Estimated by a model fitted to DFT

bixbyite indium oxide, As(In)-Ba(In) complex
functional: surrogate HSE06
E_bind (> 0 is attractive) for As(In)^•• + Ba(In)′ ⇌ (As(In)–Ba(In))^•: 1.29 eV

C (space group Fd-3m), Ga on C's site next to interstitial Cl
functional: ML-predicted HSE06
E_bind (> 0 is attractive) for Ga(C)′ + Cl(i)′ ⇌ (Ga(C)–Cl(i))′′: 0.18 eV

zinc-blende GaAs (space group F-43m), Cu on Ga's site next to Hf on Ga's site
functional: ML-HSE06
E_bind (> 0 is attractive) for p-type limit, EF = Ev: 0.2 eV

monoclinic zirconia (space group #14), Y(Zr)-Fe(i) complex
functional: ML-estimated HSE06
E_bind (> 0 is attractive) for Y(Zr)′ + Fe(i)^× ⇌ (Y(Zr)–Fe(i))′: 0.18 eV

monoclinic hafnium oxide, As(Hf)-V(Hf) complex
functional: ML-HSE06
E_bind (> 0 is attractive) for As(Hf)^• + V(Hf)^× ⇌ (As(Hf)–V(Hf))^•: 0.46 eV

alpha-quartz silica (space group #154), C(O)-Sb(Si) complex
functional: surrogate HSE06
E_bind (> 0 is attractive) for neutral defects: 3.06 eV

β-gallium oxide, C(O)-Fe(i) complex
functional: surrogate HSE06
E_bind (> 0 is attractive) for C(O)′ + Fe(i)^× ⇌ (C(O)–Fe(i))′: 1.12 eV

4H-silicon carbide, Ge(C)-C(i) complex
functional: ML-HSE06
E_bind (> 0 is attractive) for EF = Ev + Eg/2: 0.56 eV

zinc-blende ZnSe (space group F-43m), Ag on Zn's site next to In on Zn's site
functional: ML-predicted HSE06
E_bind (> 0 is attractive) for Ag(Zn)^× + In(Zn)^• ⇌ (Ag(Zn)–In(Zn))^•: 0.12 eV

alpha-quartz GeO2 (space group P3121), Ca on Ge's site next to interstitial Cl
functional: ML-estimated HSE06
E_bind (> 0 is attractive) for Ca(Ge)′′ + Cl(i)′ ⇌ (Ca(Ge)–Cl(i))′′′: -0.12 eV

cubic scandium oxide (space group #206), S(O)-Be(i) complex
functional: ML-estimated HSE06
E_bind (> 0 is attractive) for S(O)^× + Be(i)^•• ⇌ (S(O)–Be(i))^••: 0.3 eV

cadmium telluride, La(Cd)-Sn(Cd) complex
functional: ML-HSE06
E_bind (> 0 is attractive) for La(Cd)^• + Sn(Cd)^•• ⇌ (La(Cd)–Sn(Cd))^•••: -0.45 eV

hexagonal boron nitride, N(B)-K(i) complex
functional: ML-estimated HSE06
E_bind (> 0 is attractive) for N(B)^• + K(i)^• ⇌ (N(B)–K(i))^••: -0.82 eV

zinc oxide, V(Zn)-Li(i) complex
functional: ML-estimated HSE06
E_bind (> 0 is attractive) for V(Zn)′′ + Li(i)^• ⇌ (V(Zn)–Li(i))′: 2.51 eV

wurtzite GaN (space group P63mc), I on N's site next to interstitial F
functional: ML-HSE06
E_bind (> 0 is attractive) for I(N)^•• + F(i)′ ⇌ (I(N)–F(i))^•: 1.4 eV

sapphire (alumina), As(Al)-Ni(i) complex
functional: ML-HSE06
E_bind (> 0 is attractive) for As(Al)′′ + Ni(i)′ ⇌ (As(Al)–Ni(i))′′′: 1.52 eV

cubic yttrium oxide, Si(Y)-N(i) complex
functional: ML-HSE06
E_bind (> 0 is attractive) for n-type limit, EF = Ec: 0.35 eV

aluminum arsenide, Mo(Al)-Li(i) complex
functional: surrogate HSE06
E_bind (> 0 is attractive) for Mo(Al)^× + Li(i)^• ⇌ (Mo(Al)–Li(i))^•: 0.23 eV

CuAu-I ordered In0.5Ga0.5As, Mg(In)-Na(Ga) complex, an ordered alloy
functional: ML-HSE06
E_bind (> 0 is attractive) for Mg(In)′ + Na(Ga)^× + h⁺ ⇌ (Mg(In)–Na(Ga))^×: 0.3 eV

alpha-SnO (space group P4/nmm), Fe on Sn's site next to Ga on Sn's site
functional: surrogate HSE06
E_bind (> 0 is attractive) for Fe(Sn)^• + Ga(Sn)′ ⇌ (Fe(Sn)–Ga(Sn))^×: 0.29 eV

rutile tin dioxide (space group #136), S(O)-Si(Sn) complex
functional: estimated HSE06
E_bind (> 0 is attractive) for S(O)^•• + Si(Sn)^× ⇌ (S(O)–Si(Sn))^••: 1.09 eV

β-silicon nitride, Te(N)-Zr(Si) complex
functional: estimated HSE06
E_bind (> 0 is attractive) for Te(N)^•• + Zr(Si)^× ⇌ (Te(N)–Zr(Si))^••: 0.85 eV

gallium antimonide, Hf(Ga)-O(i) complex
functional: surrogate HSE06
E_bind (> 0 is attractive) for Hf(Ga)^• + O(i)^× ⇌ (Hf(Ga)–O(i))^•: 0.33 eV

hafnium silicate (space group #141), Be(Si)-W(Si) complex
functional: ML-predicted HSE06
E_bind (> 0 is attractive) for Be(Si)′′ + W(Si)^• ⇌ (Be(Si)–W(Si))′: 0.78 eV

diamond cubic Si (space group Fd-3m), interstitial Co next to interstitial O
functional: estimated HSE06
E_bind (> 0 is attractive) for neutral defects: 0.39 eV

2H-tungsten diselenide (space group #194), Sn(W)-V(Se) complex
functional: ML-estimated HSE06
E_bind (> 0 is attractive) for Sn(W)′ + V(Se)^× ⇌ (Sn(W)–V(Se))′: 0.73 eV

hexagonal lanthanum oxide (space group #164), Be(La)-Na(La) complex
functional: estimated HSE06
E_bind (> 0 is attractive) for n-type limit, EF = Ec: -0.47 eV

germanium, Zr(Ge)-V(Ge) complex
functional: surrogate HSE06
E_bind (> 0 is attractive) for neutral defects: 1.26 eV

2H-tungsten disulfide, B(W)-Ti(W) complex
functional: ML-estimated HSE06
E_bind (> 0 is attractive) for B(W)′ + Ti(W)^× ⇌ (B(W)–Ti(W))′: 0.43 eV

ordered Hf0.5Zr0.5O2 (space group #7), Fe(Hf)-Y(Hf) complex, an ordered alloy
functional: ML-predicted HSE06
E_bind (> 0 is attractive) for Fe(Hf)^• + Y(Hf)′ ⇌ (Fe(Hf)–Y(Hf))^×: 0.31 eV

zincblende Si0.5Ge0.5, Zn(Si)-Zn(Si) complex, an ordered alloy
functional: ML-HSE06
E_bind (> 0 is attractive) for neutral defects: 0.26 eV

bromellite (beryllium oxide), Ca(Be)-Li(i) complex
functional: estimated HSE06
E_bind (> 0 is attractive) for Ca(Be)^× + Li(i)^• ⇌ (Ca(Be)–Li(i))^•: 0.23 eV